Machine-learning estimates for real and hypothetical materials.

[ML-DFT (r2SCAN)] Ca2CrN3 (C2/c, no. 15): electronic permittivity = 7.56
[ML-r2SCAN with hybrid band edges] GaN–a-La0.7Al0.3O1.09N0.27 interface (remark: a learned potential made the glass; this method failed a lab check): electron barrier = 1.36 eV